Approximate values from a learned model for materials that may not exist (not simulated directly).

compound; symmetry; functional; remark; result
cubic iridium copper silicide IrCu2Si; No. 225; ML-DFT-PBEsol; -; bulk resistivity at room temperature 12.4 uOhm cm
1L PbI2 contacted by In(101); -; ML-r²SCAN+rVV10 with HSE06 band edges; this method failed a lab check; Schottky barrier Φ_n -0.26 eV